Within ML-r²SCAN, Sc2Sr2RaO10 (P-1) is found to have an effective hole mass of 3.3 m0.
Within ML-r²SCAN, TiAg2CaS4 (I-42m) is found to have an effective hole mass of 1.14 m0.
Ba2LiAtO6 (Fm-3m) was studied in ML-r²SCAN, where its effective hole mass equals 2.66 m0.
Within ML-r²SCAN+U, FeGaKCsF8 (Cc) is found to have an effective hole mass of 26.4 m0.